At the ML-r2SCAN+rVV10 with HSE06 band edges level, an Al-for-Cd substitution in Cd4TeSeS2 in I-42m (at the chemical potential limit most favorable to the defect) (remark: further charges may be stable) shows a defect formation enthalpy with the Fermi energy at midgap of -0.31 eV.

At the ML model of the study of a defect (r2SCAN+rVV10, against HSE06's band edges) level, a S-for-P substitution in Mg2P2Se6 in R-3 (remark: further charges may be stable) shows an energy of formation of the defect with the Fermi energy at the gap centre, in the growth limit that favours it of 1.83 eV.

According to ML-r2SCAN with HSE06 band edges, a Ta-for-Ti substitution in STO in R3m (at the chemical potential limit most favorable to the defect) (remark: further charges may be stable) has a defect formation enthalpy with the Fermi energy at midgap of -1.49 eV.

At the ML-r2SCAN+rVV10 with HSE06 band edges level, a S-for-Te substitution in Nb2Te9 in P-1 (at the chemical potential limit most favorable to the defect) (remark: further charges may be stable) shows a defect formation enthalpy with the Fermi energy at midgap of 0.18 eV.

According to an ML model of the study of a defect (r2SCAN, against HSE06's band edges), interstitial Br in NaLi2In3Te6 in R3 (remark: further charges may be stable) has an energy of formation of the defect with the Fermi energy at the gap centre, in the growth limit that favours it of 1.78 eV.

At the ML-r2SCAN with HSE06 band edges level, an Y-for-Sr substitution in SrNiF6 in R-3m (at the chemical potential limit most favorable to the defect) (remark: further charges may be stable) shows a defect formation enthalpy with the Fermi energy at midgap of 0.62 eV.

According to ML-r2SCAN with HSE06 band edges, a F-for-S substitution in MgScTiS4 in Pm (at the chemical potential limit most favorable to the defect) (remark: further charges may be stable) has a defect formation enthalpy with the Fermi energy at midgap of 0.63 eV.

At the ML-r2SCAN+rVV10 with HSE06 band edges level, Br vacancy in PaSe2Br2 in P-1 (in the growth that favours it most) (remark: further charges may be stable) shows a defect formation enthalpy with the Fermi energy at midgap of 1.44 eV.

At the ML-r2SCAN with HSE06 band edges level, C on Ge's site in Dy3CuGeSe7 in P63 (in the growth that favours it most) (remark: further charges may be stable) shows a defect formation enthalpy with the Fermi energy at midgap of 2.60 eV.

At the ML model of the study of a defect (r2SCAN, against HSE06's band edges) level, interstitial H in Cu2CdSnSe3S in Cm (remark: further charges may be stable) shows an energy of formation of the defect with the Fermi energy at the gap centre, in the growth limit that favours it of 1.27 eV.

At the ML-r2SCAN+rVV10 with HSE06 band edges level, an O antisite on the S site in Bi2OS2 in P-1 (at the chemical potential limit most favorable to the defect) (remark: further charges may be stable) shows a defect formation enthalpy with the Fermi energy at midgap of 0.48 eV.

At the ML-r2SCAN with HSE06 band edges level, a Sb-for-Sn substitution in Be2Sn2AsP3 in C2 (at the chemical potential limit most favorable to the defect) (remark: further charges may be stable) shows a defect formation enthalpy with the Fermi energy at midgap of 1.15 eV.

At the ML model of the study of a defect (r2SCAN+rVV10, against HSE06's band edges) level, interstitial H in Ag2MgSnSe4 in I-42m (remark: further charges may be stable) shows an energy of formation of the defect with the Fermi energy at the gap centre, in the growth limit that favours it of 1.28 eV.

According to an ML model of the study of a defect (r2SCAN+rVV10, against HSE06's band edges), interstitial H in Rb2TeS4 in P21/c (remark: further charges may be stable) has an energy of formation of the defect with the Fermi energy at the gap centre, in the growth limit that favours it of 1.11 eV.

According to ML-r2SCAN with HSE06 band edges, a Ba antisite on the Mg site in BaMg2N2 in P-3m1 (at the chemical potential limit most favorable to the defect) (remark: further charges may be stable) has a defect formation enthalpy with the Fermi energy at midgap of 2.33 eV.

At the ML model of the study of a defect (r2SCAN+rVV10, against HSE06's band edges) level, interstitial Na in CsFr2Au3Ge2 in R-3m (remark: further charges may be stable) shows an energy of formation of the defect with the Fermi energy at the gap centre, in the growth limit that favours it of 0.70 eV.